A fitted model's guesses for possibly hypothetical materials:

1. Ba2CePtO6 (Fm-3m): ML-r²SCAN valence-band hole effective mass 2.07 m0
2. Al0.9375In0.0625N/GaN interface, pseudomorphic on Al0.5Ga0.5N(0001): ML-HSE06 + SOC (remark: this method failed a lab check) band offset VBM(In0.0625Al0.9375N) − VBM(GaN) -0.65 eV
3. fluorite-structured CaF2 (110) covered by Pb (001): ML-r2SCAN+rVV10 with HSE06 band edges ΦBn 4.46 eV
4. Pd2Bi2O5 (P42/m): ML-r²SCAN effective mass of electrons 0.82 m0
5. AgY2Si2 (C2/m): ML-r²SCAN bare plasma frequency ωpl 2.53 eV
6. amorphous As oxynitride with 28% N: ML-r²SCAN (remark: a learned potential made the glass) form. energy -1.33 eV per atom
7. TlCs5Br6 (C2/m): ML-r2SCAN+rVV10 valence-band hole effective mass 8.1 m0
8. InScPo2 (R3m): ML-r2SCAN+rVV10 B0 30.5 GPa